Properties predicted by machine learning for possibly hypothetical materials (not simulated directly):

Q: What does ML-DFT-r2SCAN give for cubic YCu4Ir (F-43m)?
A: The intraband plasma frequency is 3.03 eV.

Q: What does ML-DFT-r2SCAN give for tetragonal Sc4Ir5Zn (P4/mmm)?
A: The intraband plasma energy at the r2SCAN level is 4.75 eV.

Task: estimate the ML-DFT-r2SCAN result for Sc5Fe2Te (I4/mcm).
Answer: intraband plasma frequency 1.80 eV

Q: What does ML-DFT-r2SCAN give for tetragonal HfMoGa6 (P4/mmm)?
A: The intraband plasma frequency is 2.84 eV.

Q: What does ML-DFT-r2SCAN give for orthorhombic MoPt2Si3 (Pmc2_1)?
A: The intraband plasma frequency is 3.47 eV.

Task: estimate the ML-DFT-r2SCAN result for orthorhombic Sn2LiAu3 (Imm2).
Answer: intraband plasma frequency 5.88 eV

Q: What does ML-DFT-r2SCAN give for monoclinic Ni2Pt3B2 (C2/m)?
A: The intraband plasma frequency is 4.83 eV.

Q: What does ML-DFT-r2SCAN give for TiNb2Sb (Cmcm)?
A: The intraband plasma frequency is 2.96 eV.

Q: What does ML-DFT-r2SCAN give for LaPtSiRh (P4/nmm)?
A: The intraband plasma frequency is 3.73 eV.

Q: What does ML-DFT-r2SCAN give for orthorhombic GePd6Au5 (Cmmm)?
A: The intraband plasma frequency is 5.00 eV.

Q: What does ML-DFT-r2SCAN give for TiNb6In2 (C2/m)?
A: The intraband plasma frequency is 2.91 eV.

Q: What does ML-DFT-r2SCAN give for tetragonal ordered La3In0.8Ga0.2 (P4/mmm)?
A: The intraband plasma frequency is 3.00 eV.

Q: What does ML-DFT-r2SCAN give for Sc2Mn3Ni (C2/m)?
A: The intraband plasma frequency is 1.99 eV.

Q: What does ML-DFT-r2SCAN give for orthorhombic BaCaRhIn2 (Cmm2)?
A: The intraband plasma frequency is 3.16 eV.

Q: What does ML-DFT-r2SCAN give for monoclinic Sc3Au2Al4 (C2/m)?
A: The intraband plasma frequency is 3.52 eV.

Task: estimate the ML-DFT-r2SCAN result for orthorhombic SrCu4Si3 (Pnma).
Answer: intraband plasma frequency 4.00 eV